At the ML-r2SCAN meta-GGA level, GaAl$_{6}$RbO$_{10}$ (space group P2$_{1}$) shows a static dielectric constant of 8.3. According to ML-HSE06 hybrid DFT, CaCuGa2 (space group Cmcm) has an estimated band gap of 0.00 eV. According to ML-r2SCAN with HSE06's shift, glassy Al–Sc–O (32.8 at.% Al, 7.2 at.% Sc and 60 at.% O) (remark: a learned potential made the glass; this method failed a lab check) has an estimated Tauc gap of 5.95 eV. At the ML model of a dielectric-dependent hybrid with spin–orbit coupling level, a strontium germanate/LaAl$_{x}$Ga$_{1-x}$O$_{3}$ (x = 0.5) heterostructure (substrate: LaScO$_{3}$(001)) (remark: this method failed a lab check) shows a valence band discontinuity ΔE$_{v}$ (positive if higher in SrGeO$_{3}$) of 0.11 eV. According to ML-r2SCAN+rVV10 with HSE06 band edges, Cmcm ZrSi(010) on P-3m1 MgAl2C2(0001) (remark: this method failed a lab check) has an electron barrier height of 1.79 eV. According to ML-r2SCAN with HSE06's shift, glassy Si–Al–B–O–N (27.9 at.% Si, 9.3 at.% Al, 3.2 at.% B, 29.2 at.% O and 30.4 at.% N) (remark: a learned potential made the glass; this method failed a lab check) has an estimated Tauc gap of 5.12 eV. According to an ML model of a dielectric-dependent hybrid with spin–orbit coupling, SrHf0.75Ti0.25O3/LaIn0.25Lu0.75O3 on Ba0.5Pb0.5ZrO3(001) (remark: this method failed a lab check) has a conduction band discontinuity ΔE$_{c}$ (positive if higher in LaIn$_{0.25}$Lu$_{0.75}$O$_{3}$) of 1.83 eV. At the ML-r2SCAN+D3 level, amorphous Ge50Sb12Se38 (remark: a learned potential made the glass) shows an estimated band gap excluding tail states of 1.22 eV. At the ML-r2SCAN meta-GGA level, melt-quenched amorphous FeNiZrSi (atomic ratio Fe:Ni:Zr:Si = 77:9:6:8) (remark: a learned potential made the glass; the modulus is about 15% above a fully relaxed glass's) shows a Young's modulus (Y) of 140 GPa. According to ML-r2SCAN meta-GGA, Co$_{4}$Y$_{8}$Ca (space group I4/m) has an incompressibility of 41.7 GPa. At the ML-r2SCAN+rVV10 level, In$_{5}$NaTe$_{8}$ (space group P-42m) shows an effective hole mass of 0.91 m₀. At the ML-r2SCAN+rVV10 level, Ir$_{2}$Os$_{4}$La$_{3}$ (space group P-3m1) shows an incompressibility of 176 GPa. According to ML-r2SCAN+rVV10, a R-3m boron(11-20)/Pm-3m ruthenium aluminide (100) junction, fit 2 (remark: this method failed a lab check) has a work of separation per unit area of 5.45 J m⁻². At the ML-r2SCAN+rVV10 with HSE06 band edges level, R3c BBO(11-20) with a P-3m1 CaCd$_{2}$Sb$_{2}$(0001) overlayer shows a valence band discontinuity ΔE$_{v}$ (positive if higher in CaCd$_{2}$Sb$_{2}$) of 4.23 eV. At the ML-r2SCAN+rVV10 on a learned potential's paths level, Mg$_{\mathrm{i}}$ migration in ordered Mg$_{0.5}$Cd$_{0.5}$S (space group Pmc2$_{1}$) (ion charge: 2, path: the easiest) shows a migration energy barrier of 0.81 eV. According to ML-r2SCAN meta-GGA, IrCr$_{2}$Ta (space group P4/mmm) has an incompressibility of 208 GPa.